Estimates, from a fitted model

# ML-estimated static dielectric constant; ML-estimated thermal conductivity [W m⁻¹ K⁻¹]; ML-estimated band gap [eV]; ML-estimated highest zone-centre phonon frequency [cm⁻¹]
ZrSi3PbO9 = 15 2.17 5.08 1115
CoGeO₂ = 12 11.9 2.11 710
Lu₄Sr₆Mg₃Ge₆O₂₇ = 12 2.27 5.17 840
MoS₁.₆₃₂Se₀.₂₈₈ = 13 37.6 1.84 462
S₀.₆Se₀.₄ = 7.2 1.84 2.24 409
MnGe₄(AsO₄)₆ = 7.6 5.4 3.92 982
Ga0.4Y1.6Mn2O7 = 18 3.25 1.87 722
NaSrAsO₄ = 10 2.46 5.15 878
Na₃NbIO₄ = 7.8 1.31 4.20 850
Gd₂NiO₄ (I4/mmm, No. 139) = 23 3.39 3.29 668
Bi₀.₇₉Y₀.₂₁NbO₄ = 62 1.14 3.34 892
Ca₂Ti(SiO₄)₂ = 20 2.42 4.64 1022
CsY(TiO3)2 = 170 1.93 3.37 831
Zn₄B₆S₁₃ (I4̄3m, No. 217) = 8 7.1 3.57 727
Bi2SrAl2O7 = 14 1.53 3.65 878
Sr₃CoNb₂O₉ = 32 1.95 2.39 826
BaCdAs2S7 (P-1) = 11 0.83 2.40 439
Mn₂TeO₄ = 12 1.73 3.21 723
Ce₃Pr₄Nb₃Fe₃O₂₄ = 31 1.81 1.94 768
Ba3Ga2Br2O5 = 11 1.69 4.41 745
Be₀.₂₅Mg₀.₇₅O = 10 19.7 7.91 708
Ba₃Ga(BO₃)₃ = 10 2.22 5.25 1304
Nd₅Eu₃O₁₂ = 20 3.19 3.77 574
K₂Au(BrO₃)₅ = 7.1 1.15 2.93 866
Pb₂S₃ = 46 0.99 1.18 354
BaN (P6₃/mmc, No. 194) = 20 1.73 0.59 1017
Rb₂Gd₅TaO₁₁ = 17 1.39 4.80 708
Ba5Ta2As2O15 = 16 1.59 4.28 907
LiScF₄ (lithium scandium tetrafluoride) = 7.9 5.3 9.62 509
MoF₄ (molybdenum(IV) fluoride) (I4₁/a, No. 88) = 6.2 3.82 2.24 694
LaGaSi₂O₇ = 10 2.61 6.47 1062
LuInO₃ = 12 11.8 3.65 630